Machine-learning estimates, not calculations

Ir (001) bonded to AlF₃ (011̄2)
functional: estimated r²SCAN+rVV10
remark: this method failed a lab check: a work of adhesion's change between two substrates
work of separation: 0.44 J/m²

HfC (100) [Fm3̄m]/Ca₂SiO₄ (100) [Pnma]
functional: estimated r²SCAN+rVV10
remark: this method failed a lab check: work of separation
work of separation: 1.03 J/m²

Hf (0001) [P6₃/mmc]/TiTc (111) [Pm3̄m]
functional: estimated r²SCAN+rVV10
work of separation: 4.75 J/m²

Cmce CoGe2(111) on Fm-3m Pt(110)
functional: estimated r²SCAN+rVV10
work of separation: 3.81 J/m²